Approximate values from a learned model for materials that may not exist (not simulated directly):

Calculations on triclinic C18H14N8 in P-1, triclinic with ML-HSE06 yield an estimated electronic band gap of 3.85 eV.